Approximate values: calculated results with some random noise added.

[approximate DFT (r2SCAN)] The migration barrier (along [0 0 1]) for migration of the Li interstitial in wurtzite AlN (1+ charge state) is 1.17 eV.
In the case of S migration by the interstitial mechanism in Y3Al5O12 (Ia-3d, garnet, charge -2) (remark: r2SCAN's barrier changed by +0.52 eV from the smaller supercell to the larger, so it may not be converged in the cell's size; In r2SCAN a form with the displaced host atom further from the guest, or the host further rearranged, lies up to 0.4 eV below the lowest compact form), the migration barrier (along [1 -1 -1]) from approximate DFT (r2SCAN) is about 1.9 eV.
The approximate hybrid DFT (HSE06) data give the binding energy (positive if they attract) (between neutral defects) for O on F's site next to a vacancy of Ca in CaF2 (Fm-3m) (remark: the host may rearrange around O_F–v_Ca(-1); O_F–v_Ca can rearrange into a lower defect; the host may rearrange around v_Ca(0)) as 0.60 eV.
The table lists the approximate DFT (r2SCAN) segregation energy (from the interior of Si0.5Ge0.5) for Ga in place of Ge or Si at the interface of Si0.5Ge0.5 on Si(111) (1.95×10¹⁴ per cm²) (remark: the alloy is an ordered stand-in) as about 0.1 eV.
Approximate r²SCAN+rVV10 with HSE06 band edges predicts the electron barrier from the lower sheet into the upper for SnSe2 on HfNBr to be about -0.73 eV.
The approximate hybrid DFT (HSE06) segregation energy (from the interior of GaAs) for O replacing As at the interface between In0.25Ga0.75As and the GaAs(001) substrate (1.56×10¹⁴ cm⁻²) is -0.22 eV.
Based on approximate hybrid DFT (HSE06), the segregation energy (from the interior of In0.5Ga0.5As) for Se substituting for As or P at the In0.5Ga0.5As/InP(001) interface (1.43×10¹⁴ cm⁻²) is estimated at 0.00 eV.
Note on migration of the Fe interstitial in wurtzite ZnO (2+ charge state, unpaired electrons: 4): upper bound on the migration barrier (in all three dimensions) with approximate DFT (r2SCAN) is 0.68 eV.
Within the approximate hybrid DFT (HSE06) approximation, the binding energy (positive if they attract) (Fermi level at mid-gap) for a pair made of substitutional Ge and substitutional Mg in cubic diamond (C) takes the value about 2.0 eV.
The approximate hybrid DFT (HSE06) result for the transition level below conduction band (0/-2) of a pair made of an Al dopant on a Si site and an As dopant on a Si site in α-quartz SiO2 is 1.97 eV.
For Ge in place of Al, Ga or In at the interface of In0.5Al0.5As on In0.5Ga0.5As(001) (1.44×10¹⁴ per cm²), we find the approximate hybrid DFT (HSE06) segregation energy (from the interior of In0.5Al0.5As) to be -0.06 eV.
Within approximate hybrid DFT (HSE06), the segregation energy (from the interior of Ge) for Pb in place of Ge at the interface of GaAs on Ge(001) (1.55×10¹⁴ per cm²) comes to about -0.21 eV.
The approximate HSE06 (VASP, unrelaxed) functional places the shift of the electron barrier for the selenium impurity occupying silicon site 1 in plane 1, surrounded by 4 Si, at an amorphous Ni0.50Si0.50 contact on silicon (sample 3) at -1.01 eV.
When a pair made of a S dopant on an O site and a native O interstitial in monoclinic HfO2 (remark: S_O–O_i(+6) has rearranged away from the named sites; S_O–O_i(+6) may not be converged) is treated with approximate DFT (r2SCAN), the metastable transition level above valence band (+6/+5) is 0.9 eV.
Next is the P6_3/mmc Sm(0001)/Immm RbO(011) interface (remark: this method failed a lab check: work of separation), where approximate r²SCAN+rVV10 puts the work of separation at 0.47 J/m².
